Estimated by a model fitted to DFT

Pm-3m TbHg(110) on I4/mmm Pa(101)
functional: ML-estimated r2SCAN+rVV10
work of separation W_sep: 2.87 J/m²

Cmcm ScGe(010) on P-62m Pd2Si(10-10)
functional: ML-estimated r2SCAN+rVV10
work of separation W_sep: 2.46 J/m²

film of Ni2Ge(001) on tetragonal MoO2(101)
functional: ML-estimated r2SCAN+rVV10
work of separation W_sep: 2.34 J/m²

film of Co2MnSi(211) on CuTe(001)
functional: ML-estimated r2SCAN+rVV10
work of separation W_sep: 1.46 J/m²

P63/mmc Mg(0001) on P-3m1 Tm2O2S(0001)
functional: ML-estimated r2SCAN+rVV10
remark: this method failed a lab check: work of separation
work of separation W_sep: 1.31 J/m²

film of Pt2Si(112) on Ge(100)
functional: ML-estimated r2SCAN+rVV10
remark: this method failed a lab check: work of separation
work of separation W_sep: 2.49 J/m²

Pm-3m ScRh3(100) on R-3c LaAlO3(01-12)
functional: ML-estimated r2SCAN+rVV10
remark: this method failed a lab check: work of separation
work of separation W_sep: 1.52 J/m²

film of AuSn4(110) on ScAl3(100)
functional: ML-estimated r2SCAN+rVV10
work of separation W_sep: 1.94 J/m²

film of HfN(100) on Rh(111)
functional: ML-estimated r2SCAN+rVV10
work of separation W_sep: 3.96 J/m²

Pb(111) on a B-ended aluminium diboride-structured NbB2(0001) substrate
functional: ML-estimated r2SCAN+rVV10
remark: this method has passed no lab check, and failed one on pairs that react
work of separation W_sep: 1.66 J/m²

film of InSb(100) on Ba3P14(010)
functional: ML-estimated r2SCAN+rVV10
work of separation W_sep: 0.7 J/m²

film of ScNi2(110) on GaPO4(10-12)
functional: ML-estimated r2SCAN+rVV10
remark: this method failed a lab check: work of separation
work of separation W_sep: 2.65 J/m²

Cr(110) on SnO2(101) (rutile structure)
functional: ML-estimated r2SCAN+rVV10
remark: this method failed a lab check: a work of adhesion's change between two substrates
work of separation W_sep: 3.74 J/m²

film of Fe(110) on TiSe(10-10)
functional: ML-estimated r2SCAN+rVV10
work of separation W_sep: 2.84 J/m²

film of AlSb(100) on AgGaSe2(101)
functional: ML-estimated r2SCAN+rVV10
work of separation W_sep: 1.16 J/m²

Fm-3m ThO2(111) on Fm-3m Na2S(111)
functional: ML-estimated r2SCAN+rVV10
work of separation W_sep: 0.28 J/m²

film of Au(100) on SrCO3(001)
functional: ML-estimated r2SCAN+rVV10
remark: this method failed a lab check: work of separation
work of separation W_sep: 0.51 J/m²

Nb(110) on a zabuyelite-structured Li2CO3(001) substrate
functional: ML-estimated r2SCAN+rVV10
remark: this method failed a lab check: a work of adhesion's change between two substrates
work of separation W_sep: 0.48 J/m²

Cmcm ZrSi2(010) on P42/mnm MgF2(100)
functional: ML-estimated r2SCAN+rVV10
remark: this method failed a lab check: work of separation
work of separation W_sep: 0.71 J/m²

film of PdGa(110) on Na2HgO2(110)
functional: ML-estimated r2SCAN+rVV10
remark: this method failed a lab check: work of separation
work of separation W_sep: 1.08 J/m²

film of ZrSi(010) on wurtzite CuI(10-10)
functional: ML-estimated r2SCAN+rVV10
remark: this method failed a lab check: work of separation
work of separation W_sep: 0.84 J/m²

film of Cr3C(011) on LuS(100)
functional: ML-estimated r2SCAN+rVV10
work of separation W_sep: 2.48 J/m²

film of PdCoO2(0001) on VFeSb(100)
functional: ML-estimated r2SCAN+rVV10
remark: this method failed a lab check: work of separation
work of separation W_sep: 3.9 J/m²

I41/amd Mo2N(100) on I4/mmm MoSi2(101)
functional: ML-estimated r2SCAN+rVV10
work of separation W_sep: 3.21 J/m²

R-3m Ti8C5(01-12) on Fm-3m Ag(100)
functional: ML-estimated r2SCAN+rVV10
work of separation W_sep: 2.07 J/m²

film of NbAs(001) on Ag2F(01-11)
functional: ML-estimated r2SCAN+rVV10
work of separation W_sep: 3.18 J/m²

film of CrSb(10-10) on SrGa2Te4(110)
functional: ML-estimated r2SCAN+rVV10
remark: this method failed a lab check: work of separation
work of separation W_sep: 0.74 J/m²

film of TaAs2(20-1) on Li(110)
functional: ML-estimated r2SCAN+rVV10
work of separation W_sep: 2.17 J/m²

Fm-3m Pt(100) on I4/mcm W2B(101)
functional: ML-estimated r2SCAN+rVV10
work of separation W_sep: 5.88 J/m²

P63/mcm Y5Si3(0001) on F-43m BN(111)A
functional: ML-estimated r2SCAN+rVV10
remark: this method failed a lab check: work of separation
work of separation W_sep: 2.58 J/m²

film of Ba2SnO4(001) on Ba2ZrO4(001)
functional: ML-estimated r2SCAN+rVV10
work of separation W_sep: 1.48 J/m²

film of Mo3Ga(111) on HfTe2(0001)
functional: ML-estimated r2SCAN+rVV10
work of separation W_sep: 1.76 J/m²